Estimates, from a fitted model

# ML-estimated electron work function [electron volts]; ML-estimated volume per atom [Å^3]; ML-estimated shear modulus μ [GPa]; ML-estimated θ_D [kelvins]; ML-estimated enthalpy of formation from the elements [eV/atom]
Ca$_{3.3}$Ba$_{0.05}$Pr$_{0.66}$Bi$_3$, 3.33, 32.2, 24.0, 190, -1.02
Sb$_2$Te$_2$O, 4.84, 26.6, 18.3, 180, -0.49
PtHo$_2$, 3.08, 24.2, 26.4, 190, -0.99
TlBi$_{0.8}$Sb$_{0.2}$Te$_2$, 4.76, 33.5, 20.0, 160, -0.25
Te0.9Se0.1, 5.00, 32.7, 15.5, 150, -0.03
Tl$_2$Tb$_7$, 3.36, 28.8, 23.3, 160, -0.35
SrHo, 2.62, 41.3, 11.5, 150, 0.00
HoZrTe8, 4.93, 30.8, 19.1, 170, -0.77
AlCoTeO$_6$, 6.49, 9.77, 125, 660, -1.85
La$_{0.79}$Ca$_{0.21}$B$_6$, 2.65, 10.22, 126, 780, -0.50
Sc$_2$MgLiSbAs$_2$, 3.89, 21.5, 39.0, 330, -1.05
GeAs$_2$S$_6$, 5.31, 24.7, 11.0, 210, -0.23
CuBiAs$_2$Se$_6$, 5.30, 24.9, 14.0, 180, -0.19
GdC6, 4.16, 10.46, 101, 480, -0.12
CeGa3, 3.67, 20.9, 45.9, 280, -0.59
BaP$_2$Se$_6$ (R3, rhombohedral), 4.74, 28.5, 9.5, 160, -0.70
Pb$_5$O$_2$Br$_6$, 4.63, 28.7, 9.7, 120, -1.07
Nb$_2$O$_{13}$Si$_4$, 5.75, 13.55, 48.2, 530, -3.02
Ce$_{0.56}$Ba$_{0.44}$B$_6$, 2.45, 10.23, 139, 750, -0.51
YCdO$_3$, 4.66, 14.25, 47.7, 380, -2.61
Mn$_2$SnS$_6$, 4.98, 19.95, 29.6, 300, -0.64
Ag$_2$SeBr$_6$, 5.49, 28.7, 7.4, 130, -0.34
Nb$_{3.3}$Ge$_{0.7}$, 4.13, 17.44, 76, 340, -0.24
Yb$_{0.2}$Eu$_{3.8}$B$_{2.6}$, 2.58, 25.5, 20.7, 190, -0.35